Rough figures, taken from calculations and perturbed at random.

Method: approximate hybrid DFT (HSE06); property: metastable ε(+6/+5) − Ev; structure: Nb on Hf's site next to S on O's site in monoclinic HfO2 (P21/c) (remark: a level of Nb_Hf–S_O may be missing); value: about 0.03 eV.
The approximate DFT (r2SCAN) functional places the metastable ε(-1/-2) − Ev for a F substitutional on O paired with a F substitutional on O in ordered Hf₀.₅Zr₀.₅O₂ (#7, an ordered alloy) at about 4.20 eV.
Based on approximate DFT (r2SCAN), the metastable ε(-1/-2) − Ev for a C substitutional on O paired with an In substitutional on Hf in monoclinic hafnium oxide (#14) is estimated at 2.57 eV.
The entry for a N substitutional on O paired with a N substitutional on O in alpha-quartz germanium dioxide (#152) records the approximate DFT (r2SCAN) metastable ε(0/-1) − Ev as 2.8 eV.
This section concerns a Zr substitutional on Sc in cubic scandium oxide, whose metastable ε(0/-1) − Ev in approximate PBE0 is about 5.15 eV.
The approximate hybrid DFT (HSE06) data give the metastable ε(-1/-2) − Ev for Si on Sb's site next to a vacancy of Sb in zinc-blende GaSb (F-43m) (remark: Si_Sb–v_Sb(-2) can rearrange into a lower defect; the host may rearrange around Si_Sb–v_Sb(-2); Si_Sb–v_Sb can rearrange into a lower defect) as 0.64 eV.
Checked the approximate DFT (r2SCAN) metastable ε(+3/+2) − Ev for an In substitutional on Hf paired with a S substitutional on O in monoclinic hafnium oxide (#14) (remark: a level of In_Hf–S_O may be missing) and got about 1.58 eV.
For Al on Hf's site next to interstitial H in HfZrO4 (Pc, an ordered alloy), the metastable ε(0/-1) − Ev expected from approximate hybrid DFT (HSE06) is 5.7 eV.
What does approximate DFT (r2SCAN) give for the metastable ε(+1/0) − Ev of Ga on Al's site next to Si on Al's site in θ-Al2O3 (C2/m)? 4.4 eV.
The metastable ε(0/-1) − Ev that approximate DFT (r2SCAN) assigns to a P substitutional on Si paired with an interstitial H atom in zircon-type ZrSiO₄ is 5.29 eV.
The approximate hybrid DFT (HSE06) data give the metastable ε(+2/+1) − Ev for a C substitutional on O paired with a Li substitutional on Ga in monoclinic gallium oxide as 3.27 eV.
As for As on Ge's site next to Bi on Ge's site in diamond-cubic Ge (Fd-3m), the metastable ε(+1/0) − Ev with approximate hybrid DFT (HSE06) comes out at 0.63 eV.
The predicted metastable ε(-1/-2) − Ev for an interstitial F atom paired with an interstitial H atom in baddeleyite-type hafnium oxide (remark: F_i–H_i can rearrange into a lower defect), using approximate DFT (r2SCAN), is about 2.4 eV.
